Estimated by a model fitted to DFT

rhombohedral Ga$_{2}$O$_{3}$ (10-11) covered by cubic CoGa (111) was studied in estimated r2SCAN+rVV10 (remark: this method failed a lab check: work of separation), where its work of separation per unit area equals 1.96 J/m².

Within estimated r2SCAN+rVV10, Pnma Ir2Si(100) on Pm-3m KMgH3(100) (remark: this method failed a lab check: work of separation) is found to have a work of separation per unit area of 1.3 J/m².

Within estimated r2SCAN+rVV10, cubic MgO (100) covered by monoclinic NdS$_{2}$ (100) is found to have a work of separation per unit area of 0.59 J/m².

tetragonal TiAl (110) covered by hexagonal Nb$_{4}$AlC$_{3}$ (0001) was studied in estimated r2SCAN+rVV10, where its work of separation per unit area equals 4.16 J/m².

Within estimated r2SCAN+rVV10, P4/nmm InBi(102) on R3m MoS2(0001) (remark: this method failed a lab check: work of separation) is found to have a work of separation per unit area of 0.27 J/m².

trigonal BaMg$_{2}$Bi$_{2}$ (0001) covered by cubic Nb (100) was studied in estimated r2SCAN+rVV10 (remark: this method failed a lab check: work of separation), where its work of separation per unit area equals 1.9 J/m².

tetragonal HfO$_{2}$ (001) covered by rhombohedral Pt$_{3}$Te$_{4}$ (0001) was studied in estimated r2SCAN+rVV10 (remark: this method failed a lab check: work of separation), where its work of separation per unit area equals 0.44 J/m².

F-43m ZnTe(110) on Fddd SrN6(011) was studied in estimated r2SCAN+rVV10, where its work of separation per unit area equals 0.49 J/m².

Within estimated r2SCAN+rVV10, hexagonal ZnO (10-10) covered by cubic NiO (100) is found to have a work of separation per unit area of 1.21 J/m².

Within estimated r2SCAN+rVV10, orthorhombic Cd$_{2}$GeAs$_{4}$ (100) covered by cubic Yb (111) (remark: this method failed a lab check: work of separation) is found to have a work of separation per unit area of 1.91 J/m².

monoclinic Cu$_{2}$GeSe$_{3}$ (010) covered by tetragonal ZnSiAs$_{2}$ (110) was studied in estimated r2SCAN+rVV10, where its work of separation per unit area equals 1.5 J/m².

Within estimated r2SCAN+rVV10, cubic Nb$_{3}$Au (100) covered by rhombohedral HgIn (10-14) is found to have a work of separation per unit area of 2.62 J/m².

tetragonal AlInAs$_{2}$ (001) [zincblende (100)] covered by tetragonal Pt$_{2}$Si (112) was studied in estimated r2SCAN+rVV10 (remark: this method failed a lab check: work of separation), where its work of separation per unit area equals 1.41 J/m².

monoclinic Y$_{2}$SiO$_{5}$ (20-1) covered by tetragonal Ta$_{3}$B$_{2}$ (110) was studied in estimated r2SCAN+rVV10 (remark: this method failed a lab check: work of separation), where its work of separation per unit area equals 1.8 J/m².

Within estimated r2SCAN+rVV10, tetragonal Y$_{2}$BiO$_{2}$ (103) covered by cubic SrTl (110) is found to have a work of separation per unit area of 1.13 J/m².

Within estimated r2SCAN+rVV10, trigonal Ti$_{3}$O (0001) covered by cubic LaPd$_{3}$ (111) is found to have a work of separation per unit area of 3.79 J/m².

Within estimated r2SCAN+rVV10, hexagonal MgB$_{2}$ (10-11) covered by hexagonal Co (10-11) is found to have a work of separation per unit area of 3.51 J/m².

Within estimated r2SCAN+rVV10, I4/m Nb5Se4(100) on Pnma SrY2O4(001) (remark: this method failed a lab check: work of separation) is found to have a work of separation per unit area of 0.94 J/m².

cubic Ti$_{3}$InN (111) covered by cubic Co$_{2}$MnGe (110) was studied in estimated r2SCAN+rVV10, where its work of separation per unit area equals 4.06 J/m².

Within estimated r2SCAN+rVV10, the Os (0001)–rhombohedral oxyfluoride-structured YOF (0001) interface (remark: this method failed a lab check: a work of adhesion's change between two substrates) is found to have an interface separation energy of 0.65 J/m².

Within estimated r2SCAN+rVV10, the CuAu (101)–B-type pentoxide-structured Ta$_{2}$O$_{5}$ (110) interface (remark: this method failed a lab check: a work of adhesion's change between two substrates) is found to have an interface separation energy of 0.85 J/m².

Within estimated r2SCAN+rVV10, cubic BAs (111)A covered by cubic Co$_{2}$MnAl (111) (remark: this method failed a lab check: work of separation) is found to have a work of separation per unit area of 3.75 J/m².

Within estimated r2SCAN+rVV10, P213 PtAl(110) on P63/mmc Ti(0001) is found to have a work of separation per unit area of 4.49 J/m².

the Pt$_{3}$Sn (111)–Al-ended aluminium diboride-structured AlB$_{2}$ (0001) interface was studied in estimated r2SCAN+rVV10 (remark: this method has passed no lab check, and failed one on pairs that react), where its interface separation energy equals 3.89 J/m².

Pnma PdGe(101) on R3m Sb2TeSe2(0001) was studied in estimated r2SCAN+rVV10 (remark: this method failed a lab check: work of separation), where its work of separation per unit area equals 0.81 J/m².

hexagonal Ti$_{2}$GaN (0001) covered by tetragonal FeNi (001) was studied in estimated r2SCAN+rVV10, where its work of separation per unit area equals 4.8 J/m².

Within estimated r2SCAN+rVV10, cubic SrMnO$_{3}$ (100) covered by cubic MgS (100) is found to have a work of separation per unit area of 1.88 J/m².

Within estimated r2SCAN+rVV10, monoclinic BiVO$_{4}$ (010) covered by hexagonal Nb$_{3}$Te$_{4}$ (10-10) (remark: this method failed a lab check: work of separation) is found to have a work of separation per unit area of 1.26 J/m².

tetragonal CuPN$_{2}$ (110) covered by tetragonal Cr$_{5}$B$_{3}$ (112) was studied in estimated r2SCAN+rVV10 (remark: this method failed a lab check: work of separation), where its work of separation per unit area equals 3.96 J/m².

Within estimated r2SCAN+rVV10, Pm-3m TiIr3(100) on Fm-3m ZrB12(100) is found to have a work of separation per unit area of 5.37 J/m².

Within estimated r2SCAN+rVV10, trigonal CaI$_{2}$ (0001) covered by hexagonal Ti$_{2}$GaN (0001) (remark: this method failed a lab check: work of separation) is found to have a work of separation per unit area of 0.33 J/m².

Within estimated r2SCAN+rVV10, hexagonal SrIn$_{2}$P$_{2}$ (0001) covered by trigonal Ge$_{2}$Sb$_{2}$Te$_{5}$ (0001) is found to have a work of separation per unit area of 1.06 J/m².